Rough figures, taken from calculations and perturbed at random

When a vacant Ga site paired with O-site N in beta-Ga2O3 (C2/m, monoclinic) is calculated with approximate DFT-HSE06 (remark: N_O–v_Ga can rearrange into a lower defect; v_Ga(+1) can rearrange into a lower defect; the host may rearrange around v_Ga(+1); v_Ga can rearrange into a lower defect), the complex binding energy for N_O[+3] + Va_Ga[+1] -> (N_O-Va_Ga)[+4] (energy cost of separating the pair) is 6.78 eV.